Machine-learning estimates, not calculations

## ZrSiO4 (I41/amd), interstitial carbon diffusion, zircon-type, charge 0
ML-predicted r2SCAN results
hopping barrier for long-range diffusion: 1.74 eV

## HfO2 (Pca21), Ru migration by the interstitial mechanism, polar orthorhombic, charge +1
estimated r2SCAN results
migration energy: 2.49 eV

## MgO, Be_int carrying total charge 0, rock-salt
estimated r2SCAN results
migration barrier: 1.19 eV

## CaF2, vacancy-assisted As on Ca sites (with V_Ca) carrying total charge +1, fluorite-type
estimated r2SCAN results
migration energy: 2.23 eV

## ZnSe, Cr_i^+3, zinc-blende
surrogate r2SCAN results
migration barrier: 1.1 eV

## WSe2, Fe in interstitial configuration carrying total charge +1, bulk 2H
ML-estimated r2SCAN results
migration barrier: 0.88 eV

## 3C-SiC, vacancy-assisted Sn on Si sites (with V_Si) with charge +4
ML-estimated HSE06 results
long-range migration barrier: 6.76 eV

## rhombohedral LaAlO3, Mn on interstitial sites in charge state +1
ML-predicted r2SCAN results
rate-limiting migration barrier: 1.22 eV

## ZnTe, diffusing Zr interstitials in charge state +1, zinc-blende
ML-estimated r2SCAN results
long-range migration barrier: 1.66 eV

## θ-Al2O3, diffusing Ta interstitials, q = +5
ML-estimated r2SCAN results
energy barrier for diffusion (excluding formation): 2.34 eV

## Ag (Fm-3m), interstitial He diffusion, fcc
ML-r2SCAN results
migration barrier: 0.12 eV

## diamond, 0 state of the Te interstitial
ML-estimated HSE06 results
migration enthalpy: 6.3 eV